Surrogate-model predictions

According to ML-predicted r2SCAN+rVV10, a K (110)/Si₂N₂O (010) stack (remark: this method failed its lab check) has a work of separation of 1.2 J/m².
At the ML-predicted r2SCAN+rVV10 level, P-6m2 WC(11-20) on Ibam Ti6Ge5(110) shows a work of separation of 4.4 J/m².
At the ML-predicted r2SCAN+rVV10 level, tetragonal MoSi₂ (110) deposited on hexagonal Ti₃AlC₂ (0001) shows a work of separation of 4.7 J/m².
At the ML-predicted r2SCAN+rVV10 level, orthorhombic RuB₂ (001) deposited on cubic ZnTe (110) (remark: this method failed a lab check: work of separation) shows a work of separation of 1.6 J/m².
At the ML-predicted r2SCAN+rVV10 level, hexagonal CdS (101̄0) deposited on cubic MgSe₂ (100) shows a work of separation of 0.6 J/m².
According to ML-predicted r2SCAN+rVV10, trigonal Ta₂C (0001) deposited on tetragonal BiOBr (001) (remark: this method failed a lab check: work of separation) has a work of separation of 0.7 J/m².
According to ML-predicted r2SCAN+rVV10, P21/c Co2Al9(101) on Fm-3m PtSn2(111) has a work of separation of 1.9 J/m².
At the ML-predicted r2SCAN+rVV10 level, cubic ZrCoBi (110) deposited on tetragonal Ba₂ZrO₄ (001) shows a work of separation of 1.3 J/m².
According to ML-predicted r2SCAN+rVV10, R3m ZrCl2(0001) on Pm-3m RbCaF3(110) has a work of separation of 0.2 J/m².
According to ML-predicted r2SCAN+rVV10, tetragonal ZrAl₃ (001) deposited on cubic TmIn₃ (100) has a work of separation of 2.2 J/m².
According to ML-predicted r2SCAN+rVV10, monoclinic TaSe₃ (101̄) deposited on hexagonal Ti₃AlC₂ (0001) has a work of separation of 2.7 J/m².
At the ML-predicted r2SCAN+rVV10 level, cubic Fe (100) deposited on cubic LaMg₃ (110) shows a work of separation of 2.8 J/m².
At the ML-predicted r2SCAN+rVV10 level, cubic V₃Ge (111) deposited on hexagonal BaTiSi₃O₉ (0001) (remark: this method failed a lab check: work of separation) shows a work of separation of 2.1 J/m².
At the ML-predicted r2SCAN+rVV10 level, cubic Ar (111) deposited on orthorhombic AlTaO₄ (010) shows a work of separation of 0.2 J/m².
According to ML-predicted r2SCAN+rVV10, orthorhombic CuTe (001) deposited on monoclinic BaO₂H₂ (001) (remark: this method failed a lab check: work of separation) has a work of separation of 0.3 J/m².
According to ML-predicted r2SCAN+rVV10, trigonal Sb₂Te (0001) deposited on trigonal La₂O₃ (011̄1) (remark: this method failed a lab check: work of separation) has a work of separation of 0.4 J/m².
According to ML-predicted r2SCAN+rVV10, hexagonal HfB₂ (0001) deposited on orthorhombic RuB₂ (110) has a work of separation of 5.9 J/m².
At the ML-predicted r2SCAN+rVV10 level, Pt(111) on HfSiO4(100) (zircon structure) (remark: this method failed a lab check: a work of adhesion's change between two substrates) shows a work of separation of 1 J/m².
At the ML-predicted r2SCAN+rVV10 level, hexagonal Ti (0001) deposited on trigonal MgAl₂C₂ (0001) (remark: this method failed a lab check: work of separation) shows a work of separation of 2.6 J/m².
According to ML-predicted r2SCAN+rVV10, Pnma PtGe(001) on P63/mmc Dy(10-10) has a work of separation of 3.7 J/m².
At the ML-predicted r2SCAN+rVV10 level, W (110) [Im3̄m] deposited on tetragonal Hf₂Si (101) shows a work of separation of 4.3 J/m².
According to ML-predicted r2SCAN+rVV10, cubic Cu₂O (110) deposited on orthorhombic RbO (011) has a work of separation of 1.1 J/m².
At the ML-predicted r2SCAN+rVV10 level, tetragonal ZnGa₂Te₄ (100) deposited on orthorhombic ZnCl₂ (100) shows a work of separation of 0.2 J/m².
According to ML-predicted r2SCAN+rVV10, orthorhombic TiB (001) deposited on cubic NbFeSb (110) (remark: this method failed a lab check: work of separation) has a work of separation of 3.5 J/m².
At the ML-predicted r2SCAN+rVV10 level, orthorhombic MoP₂ (010) deposited on hexagonal BaAgSb (101̄2) (remark: this method failed a lab check: work of separation) shows a work of separation of 1.2 J/m².
At the ML-predicted r2SCAN+rVV10 level, tetragonal WSi₂ (101) deposited on cubic YNi₂ (111) shows a work of separation of 3.8 J/m².
At the ML-predicted r2SCAN+rVV10 level, hexagonal Ti₂AlC (0001) deposited on hexagonal Tl (101̄0) shows a work of separation of 2.3 J/m².
At the ML-predicted r2SCAN+rVV10 level, hexagonal Er (0001) deposited on rhombohedral B₆As (0001) (remark: this method failed a lab check: work of separation) shows a work of separation of 3.8 J/m².
At the ML-predicted r2SCAN+rVV10 level, hexagonal Zr₅Al₃C (0001) deposited on trigonal Ag₂BaS₂ (0001) (remark: this method failed a lab check: work of separation) shows a work of separation of 2.1 J/m².
According to ML-predicted r2SCAN+rVV10, a CuPd (110)/ScN (001) stack (remark: this method failed its lab check) has a work of separation of 1.8 J/m².
According to ML-predicted r2SCAN+rVV10, hexagonal WN (101̄0) deposited on tetragonal Ag₄SiO₄ (111) (remark: this method failed a lab check: work of separation) has a work of separation of 0.9 J/m².
According to ML-predicted r2SCAN+rVV10, cubic PrCd (111) deposited on cubic SrHg (110) has a work of separation of 1.4 J/m².